Values estimated by a neural network (not simulated directly)

CaAl2As2O7 (R32), (01-12) surface, from the bulk band edges
functional: ML-HSE06
E_vac − E_VBM: 7.09 eV

CuKScO₃ (R3m, rhombohedral)
functional: ML-r²SCAN
modulus of rigidity: 48.8 GPa

Al₂Pt₃Si (R3̄m, rhombohedral)
functional: ML-r²SCAN
modulus of rigidity: 82 GPa

CaGaB₃O₇ (Cmme, orthorhombic)
functional: ML-r²SCAN
modulus of rigidity: 120 GPa

ZnF2 (P42/mnm), F migration by the vacancy mechanism, charge: -1, path: the easiest
functional: ML-r²SCAN+U on a learned potential's paths
Em: 0.52 eV

RbAgSe (Cmcm, orthorhombic)
functional: ML-HSE06
high-frequency dielectric constant: 4.10

amorphous Si73La19Ti8 oxide
functional: ML-r²SCAN
remark: a learned potential made the glass
energy of formation: -3.09 eV/atom

film of cubic CsF(100) on tetragonal Ca₄Sb₂O(001)
functional: ML-r²SCAN+rVV10 with HSE06 band edges
valence band step from Ca₄Sb₂O to CsF: -5.81 eV